Values estimated by a neural network for real and hypothetical materials (not simulated directly)

[ML-r²SCAN with HSE06 band edges] PtGeSe (Pca21), C on Se's site, in the growth that favours it most (remark: further charges may be stable): formation energy with Fermi level in mid gap = 4.3 eV
[ML-r²SCAN+U] YBiAl2O6 (R3), at 300 K: isotopically pure lattice thermal conductivity = 5 W/(m K)
[ML-r2SCAN] orthorhombic YTi2O4 (Cmcm): formation energy = -3.3 eV per atom
[ML-r²SCAN with HSE06's shift] amorphous Ge48As17S26Se9 (remark: a learned potential made the glass; this method failed a lab check): predicted Tauc gap = 0.7 eV
[ML-r²SCAN+rVV10] melt-quenched amorphous Te50Ge26Si24 (remark: a learned potential made the glass): formation energy = 0.1 eV/atom
[ML-HSE06 + spin-orbit coupling] GaAs0.875P0.125–GaAs0.6875Sb0.3125 heterointerface, (001) orientation, at the in-plane lattice constant of Si (remark: this method failed a lab check): hole barrier from the first layer into the second = -0.6 eV
[ML-r²SCAN+rVV10] melt-quenched amorphous SnO2-In2O3-Ga2O3 (molar ratio 62.1:22.8:15.2) (remark: a learned potential made the glass): density = 6.5 g/cm³
[ML-r²SCAN+rVV10 with HSE06 band edges] cobalt(0001) on a lanthanum oxybromide (001) substrate: electron barrier = 1.4 eV
[ML-r2SCAN] amorphous La44Al37Si19 oxide (remark: a learned potential made the glass): formation energy = -3.4 eV/atom
[ML-r²SCAN+rVV10] amorphous Ge12Al41Se47 (remark: a learned potential made the glass): formation energy = -0.7 eV/atom
[ML-r²SCAN with hybrid band edges] gallium nitride channel with an amorphous Ga0.6Be0.4O0.79P0.34 dielectric (remark: a learned potential made the glass; this method failed a lab check): electron barrier = 1.3 eV
[ML-r²SCAN+rVV10] melt-quenched amorphous TiO2-SiO2 (molar ratio 73:27) (remark: a learned potential made the glass): formation energy = -3.2 eV/atom
[ML-r2SCAN] rhombohedral MnIr3Al4(0001) surface (R-3m): work function = 4.1 eV
[ML-r2SCAN] Y2RuAg (P4/mmm): shear modulus = 35 GPa
[ML-HSE06] monoclinic GdTaO4 (P2_1/c): electronic permittivity = 4.4
[an ML model of a learned potential] melt-quenched amorphous Si0.5La0.39Y0.06Sr0.05O1.36N0.24: density = 4.5 g/cm³